# ML estimates

Within ML-DFT (r2SCAN), CaNb5SnRu6Au2 (I-4m2) is found to have a compression modulus of 172 GPa.